monoclinic Rb₃InBiAs₃Ru₃ (P2₁/m) / ML-r2SCAN+rVV10 / elastic constant (C12): 26 GPa
monoclinic Cu₄Mn₃Sr₃O₁₄ (C2/m) / ML-r2SCAN+U / elastic constant (C12): 85 GPa
tetragonal ZnCuSi₈Rh₆ (P4/mmm) / ML-r2SCAN / elastic constant (C12): 146 GPa
NiTa5C6 (C2/m) / ML-r2SCAN / elastic constant (C12): 170 GPa
cubic InWGe (F4̄3m) / ML-r2SCAN / elastic constant (C12): 96 GPa
monoclinic Cr₂ScAgO₇ (C2) / ML-r2SCAN+U / elastic constant (C12): 76 GPa
trigonal AuPtBa₆ (P3̄1c) / ML-r2SCAN / elastic constant (C12): 9 GPa
rhombohedral YSbSe₃ (R3m) / ML-r2SCAN+rVV10 / elastic constant (C12): 27 GPa
orthorhombic Ga₃Sc₆Ca₃Sr₄Si₇ (Pmm2) / ML-r2SCAN / elastic constant (C12): 33 GPa
TbNi2As2C (I4/mmm) / ML-r2SCAN / elastic constant (C12): 89 GPa
tetragonal Au₃AgY₂ (P4mm) / ML-r2SCAN / elastic constant (C12): 92 GPa
orthorhombic ZnCd₂Te₃ (Imm2) / ML-r2SCAN / elastic constant (C12): 25 GPa
orthorhombic ZnCu₂O₃ (Pmmn) / ML-r2SCAN / elastic constant (C12): 107 GPa
Sc2PtSn4 (R-3m) / ML-r2SCAN / elastic constant (C12): 59 GPa
trigonal CoGeWO₆ (P3̄1c) / ML-r2SCAN+U / elastic constant (C12): 160 GPa
orthorhombic Ag₅Sc₃ (Cmcm) / ML-r2SCAN / elastic constant (C12): 77 GPa
Yb3GaSn2Ir3 (C2/m) / ML-r2SCAN / elastic constant (C12): 84 GPa
TiPd4Au3 (I4/mmm) / ML-r2SCAN / elastic constant (C12): 150 GPa
tetragonal InCu₄Pd₅ (P4/mmm) / ML-r2SCAN / elastic constant (C12): 133 GPa
cubic TaCa₆O₈ (Fm3̄m) / ML-r2SCAN / elastic constant (C12): 61 GPa
triclinic Ta₃Ce₄LiSe₃O₇ (P1̄) / ML-r2SCAN / elastic constant (C12): 60 GPa
rhombohedral Al₂VPr (R3̄m) / ML-r2SCAN / elastic constant (C12): 45 GPa
rhombohedral AlPdC (R3̄m) / ML-r2SCAN+rVV10 / elastic constant (C12): 127 GPa
monoclinic LiHfSe₂O₆ (C2/m) / ML-r2SCAN / elastic constant (C12): 24 GPa
hexagonal Bi₄Co₂Al₃Y₂Sb (P6/mmm) / ML-r2SCAN+rVV10 / elastic constant (C12): 51 GPa
TaV2Au2 (I4/mmm) / ML-r2SCAN / elastic constant (C12): 135 GPa
orthorhombic InRb₂Ge₄As₇ (Pmn2₁) / ML-r2SCAN+rVV10 / elastic constant (C12): 20 GPa
monoclinic Ir₃Rh₃Ti₂ (Pm) / ML-r2SCAN / elastic constant (C12): 168 GPa
trigonal WTaInAsSe₂ (P3m1) / ML-r2SCAN+rVV10 / elastic constant (C12): 43 GPa
Sr2CuAuAs2 (P-6m2) / ML-r2SCAN / elastic constant (C12): 55 GPa
hexagonal Zn₂RuBaSi (P6₃/mmc) / ML-r2SCAN / elastic constant (C12): 52 GPa
rhombohedral K₁₄GePt₉Rh₇ (R3m) / ML-r2SCAN+rVV10 / elastic constant (C12): 26 GPa